Formula  Space group  Functional  Valence-band linear Rashba/Dresselhaus spin-splitting coefficient [eV Å]
LiBiO2(OH)2  C2/m  ML-r2SCAN + spin-orbit coupling  0.0000
C3H9Al  Pa-3  ML-r2SCAN + spin-orbit coupling  0.0000
SbIn6Ga2O8  Fm-3m  ML-r2SCAN + spin-orbit coupling  0.0000
In2P2O7  P21/c  ML-r2SCAN + spin-orbit coupling  0.0000
PbO10N2H8Br2  C2/m  ML-r2SCAN + spin-orbit coupling  0.0000
BaAu2(UO4)4  C2/m  ML-r2SCAN + spin-orbit coupling  0.0000
C8H5FeNO2S  P-1  ML-r2SCAN + spin-orbit coupling  0.0000
La2MgSiO6  P21/c  ML-r2SCAN + spin-orbit coupling  0.0000
Ca5Mg2Be3B10O25  C2/c  ML-r2SCAN + spin-orbit coupling  0.0000
Gd2H3O7PU  P21/c  ML-r2SCAN + spin-orbit coupling  0.0000
HgCuBr2Cl2  C2/c  ML-r2SCAN + spin-orbit coupling  0.0000
Tl2SrCeS4  P2/m  ML-r2SCAN + spin-orbit coupling  0.0000
Y6ScMnCu2O13  Amm2  ML-r2SCAN + spin-orbit coupling  0.0762
Ca5MnSi4P8  P-1  ML-r2SCAN + spin-orbit coupling  0.0000
C7H4BrN  P21/c  ML-r2SCAN + spin-orbit coupling  0.0000
LiBiBr4  C2/m  ML-r2SCAN + spin-orbit coupling  0.0000
RbCuI6  P-1  ML-r2SCAN + spin-orbit coupling  0.0000
Cs2PoBr6  Fm-3m  ML-r2SCAN + spin-orbit coupling  0.0000
CaHfF6  I-4  ML-r2SCAN + spin-orbit coupling  0.0817
Na2CdGeSe4  P-4  ML-r2SCAN + spin-orbit coupling  0.1651
C2H2BrN3  Pbca  ML-r2SCAN + spin-orbit coupling  0.0000
Ba2Ga2AgHgBr10  P-1  ML-r2SCAN + spin-orbit coupling  0.0000
Ca2SiMoO7  P-1  ML-r2SCAN + spin-orbit coupling  0.0000
Ba3Sr2CaTe6  C2/m  ML-r2SCAN + spin-orbit coupling  0.0000
BaBiF5  R3  ML-r2SCAN + spin-orbit coupling  0.0755
Na4CdHgSi4O12  C2  ML-r2SCAN + spin-orbit coupling  0.1042
C14H19ClBa2  P-1  ML-r2SCAN + spin-orbit coupling  0.0000
N10H24Br6Ga2P2  P-1  ML-r2SCAN + spin-orbit coupling  0.0000
SrSn3O2F10  C2/m  ML-r2SCAN + spin-orbit coupling  0.0000
Cs3K21P8S8O24  P21/m  ML-r2SCAN + spin-orbit coupling  0.0000
Ge14H9Fe2N5S2  P-1  ML-r2SCAN + spin-orbit coupling  0.0000
Mg6Nb3Zn2As3O23  P4/n  ML-r2SCAN + spin-orbit coupling  0.0000